Neural-network predictions (not calculations)

## crystalline VScN2 on amorphous Al2O3
ML-DFT-r2SCAN results
remark: a learned potential made the glass
unrelaxed work of adhesion: 1.38 J m⁻²

## melt-quenched amorphous 53ZnO-28GeO2-19WO3 (mol%)
ML-r2SCAN+rVV10 results
remark: a learned potential made the glass
tensile modulus: 66 GPa